Predictions of a model fitted to DFT for materials that may not exist (not simulated directly):

ML-r2SCAN+rVV10 predicts that tetragonal MgF2(100) on top of hexagonal MoTe2(0001), coincidence cell 2 has an interface dipole of 0.10 eV. ML-r2SCAN+rVV10 with HSE06 band edges predicts that rhombohedral KNdTe2(10-14) deposited on tetragonal Ba3SiO5(001), coincidence cell 2 (remark: 4f levels left out) has a conduction offset (film less substrate) of -2.43 eV.